Task: estimate the ML-HSEsol result for Cu<sub>2</sub>Te<sub>2</sub>Se<sub>3</sub>O in Pmn2<sub>1</sub>, No. 31.
Answer: high-frequency dielectric constant 10.5

Q: What does ML-HSE06 give for Bi<sub>2</sub>MgPdO<sub>6</sub>(110) surface in P2<sub>1</sub>/c, No. 14 (from the bulk band edges)?
A: The IP is 5.89 eV.